compound	functional	remark	electron barrier height [eV]
single-layer Bi2Se3 in contact with Pd(110)	ML-r2SCAN+rVV10 with HSE06 band edges	this method failed a lab check	-0.4
single-layer MoSe2 in contact with Ti(11-20)	ML-r2SCAN+rVV10 with HSE06 band edges	this method failed a lab check	1.0
single-layer GeS in contact with CoSi2(111)	ML-r2SCAN+rVV10 with HSE06 band edges	this method failed a lab check	1.3
monolayer SnSe2 on Cu(110)	ML-r2SCAN+rVV10 with HSE06 band edges	this method failed a lab check	0.2
single-layer ZrS2 in contact with Ni(111)	ML-r2SCAN+rVV10 with HSE06 band edges	this method failed a lab check	0.5
monolayer InSe on Rh(100)	ML-r2SCAN+rVV10 with HSE06 band edges	this method failed a lab check	0.7
monolayer MoS2 on TaN(100)	ML-r2SCAN+rVV10 with HSE06 band edges	this method failed a lab check	0.4
monolayer GaTe on NbS2	ML-r2SCAN+rVV10 with HSE06 band edges	this method failed a lab check	1.8
single-layer WS2 in contact with Fe(110)	ML-r2SCAN+rVV10 with HSE06 band edges	this method failed a lab check	0.8
single-layer Bi2Se3 in contact with Pt3Sn(111)	ML-r2SCAN+rVV10 with HSE06 band edges	this method failed a lab check	-0.5
single-layer WS2 in contact with ZrSiSe	ML-r2SCAN+rVV10 with HSE06 band edges	this method failed a lab check	1.2
single-layer ZrNCl in contact with PtTe	ML-r2SCAN+rVV10 with HSE06 band edges	this method failed a lab check	0.3
single-layer MoSSe (S side down) in contact with Ni(111)	ML-r2SCAN+rVV10 with HSE06 band edges	this method failed a lab check	0.7
single-layer phosphorene in contact with Ir(110)	ML-r2SCAN+rVV10 with HSE06 band edges	this method failed a lab check	0.5
monolayer α-In2Se3 (tetrahedral In down) on NiSi2(110)	ML-r2SCAN+rVV10 with HSE06 band edges	this method failed a lab check	0.6
monolayer SnO on IrTe2	ML-r2SCAN+rVV10 with HSE06 band edges	this method failed a lab check	2.3
single-layer GaTe in contact with Pb(100)	ML-r2SCAN+rVV10 with HSE06 band edges	this method failed a lab check	0.5
monolayer SnS2 on Ti(0001)	ML-r2SCAN+rVV10 with HSE06 band edges	this method failed a lab check	1.1
monolayer ZrS3 on Ru(10-10)	ML-r2SCAN+rVV10 with HSE06 band edges	this method failed a lab check	0.2
single-layer WSSe (Se side down) in contact with NiTe2	ML-r2SCAN+rVV10 with HSE06 band edges	this method failed a lab check	1.2
monolayer ZrS2 on In(101)	ML-r2SCAN+rVV10 with HSE06 band edges	this method failed a lab check	0.3
monolayer GeSe on RhTe2	ML-r2SCAN+rVV10 with HSE06 band edges	this method failed a lab check	1.5
single-layer WSSe (S side down) in contact with HfSiS	ML-r2SCAN+rVV10 with HSE06 band edges	this method failed a lab check	0.8
single-layer ZrNCl in contact with Tl(10-10)	ML-r2SCAN+rVV10 with HSE06 band edges	this method failed a lab check	0.1